Neural-network predictions for real and hypothetical materials (not simulated directly).

At the ML-r²SCAN level, HfAl₄ (105) [Imma, #74] shows a surface energy σ of 1.4 J/m2.